Estimates, from a fitted model

Each compound, then its ML-estimated room-temperature thermal conductivity [W/(cm K)]
P2S3: 0.0291
Lu3Tm5O12: 0.062
Zr0.87Y0.13O1.926: 0.0238
CrSCl: 0.065
Bi4Cs3I6F9: 0.00484
InLuO3: 0.118
LuI: 0.0361
Cd0.93Be0.07Te: 0.0228